At the ML-r2SCAN level, the scandium zirconium nitride ScZr₃N₂ (space group R-3m) shows an abs. cross section per particle volume (small sphere in water, 700–1350 nm) of 6.6 μm²/μm³.
At the ML-r2SCAN+rVV10 level, Sr₄Ti₆IrPd₃ intermetallic (space group Fm-3) shows an abs. cross section per particle volume (small sphere in water, 700–1350 nm) of 5.9 μm²/μm³.
According to ML-r2SCAN, Mg4Sc2PdAu (space group R-3m) has an abs. cross section per particle volume (small sphere in water, 700–1350 nm) of 5.5 μm²/μm³.
At the ML-r2SCAN level, AgF₆Rb₂Si (space group Fm-3m) shows an abs. cross section per particle volume (small sphere in water, 700–1350 nm) of 15 μm²/μm³.
At the ML-r2SCAN level, the hafnium cobalt boride Hf₃Co₅B₂ (space group P4/mbm) shows an abs. cross section per particle volume (small sphere in water, 700–1350 nm) of 4.2 μm²/μm³.
At the ML-r2SCAN level, Sr2PrSc4In4Ni (space group Cmcm) shows an abs. cross section per particle volume (small sphere in water, 700–1350 nm) of 5.6 μm²/μm³.
At the ML-r2SCAN level, FeScGaAl (space group Pmmm) shows an abs. cross section per particle volume (small sphere in water, 700–1350 nm) of 4.9 μm²/μm³.
According to ML-r2SCAN, Nb₂Pd₉Au intermetallic (space group P4/mmm) has an abs. cross section per particle volume (small sphere in water, 700–1350 nm) of 2.3 μm²/μm³.
According to ML-r2SCAN, Fe₂Ga₄GeMg₂Pt (space group P4mm) has an abs. cross section per particle volume (small sphere in water, 700–1350 nm) of 4.1 μm²/μm³.
According to ML-r2SCAN, Au₃Cu₆Os₄Te₄ (space group P4/mmm) has an abs. cross section per particle volume (small sphere in water, 700–1350 nm) of 4.3 μm²/μm³.
At the ML-r2SCAN level, the lanthanum scandium phosphide LaSc₂P₂ (space group P4/nmm) shows an abs. cross section per particle volume (small sphere in water, 700–1350 nm) of 10 μm²/μm³.
According to ML-r2SCAN, Hf₆NiBi₂ intermetallic (space group P-62m) has an abs. cross section per particle volume (small sphere in water, 700–1350 nm) of 4.6 μm²/μm³.
At the ML-r2SCAN level, Ca3Ce3V4Ni4 (space group R3) shows an abs. cross section per particle volume (small sphere in water, 700–1350 nm) of 4.6 μm²/μm³.
At the ML-r2SCAN+rVV10 level, the bismuth indium selenide Bi₃In₃Se₈ (space group R-3m) shows an abs. cross section per particle volume (small sphere in water, 700–1350 nm) of 5.5 μm²/μm³.
According to ML-r2SCAN, InMgMn₂Ti₅Zr₆ (space group R-3m) has an abs. cross section per particle volume (small sphere in water, 700–1350 nm) of 4.5 μm²/μm³.
According to ML-r2SCAN, Ga₄Rh₂Os₅ intermetallic (space group P-4n2) has an abs. cross section per particle volume (small sphere in water, 700–1350 nm) of 3.4 μm²/μm³.